ML estimates for possibly hypothetical materials (not simulated directly).

With ML-r2SCAN with HSE06 band edges, we obtain for the MoNi₄/Ge(110) metal-semiconductor junction (remark: this method failed a lab check) a Schottky barrier Φ_n of 0.57 eV.
Calculations on trigonal Ti₃SnCAs [P3̄m1] with ML-r²SCAN yield a compression modulus of 135 GPa.
With ML-r2SCAN+U+rVV10, we obtain for monoclinic CsKWO₄ [Pc] a compression modulus of 25.7 GPa.
Calculations on rhombohedral BiInF₆ [R3̄] with ML-r²SCAN yield a static dielectric constant of 9.0.
Calculations on Ca2MnNbO6 [P-1] with ML-r2SCAN+U yield a compression modulus of 163 GPa.
With ML-r²SCAN, we obtain for the (100) triclinic Mg₁₁AlCaSi₁₁As₂₄ surface [P1] a γ_surf of 0.70 J m-2.
With ML-r2SCAN+rVV10, we obtain for tetragonal Sc₃Zr₂N₅ [I4/mmm] an estimated band gap of 0.00 eV.
With an ML model of the study of adsorption in HSE06+D4 (starting from r2SCAN's structures), we obtain for the (112̄0) rhombohedral Ca₃La₃Cu₂₂ surface [R3̄c] a HSE06-D4 E_ad of O of -2.19 eV.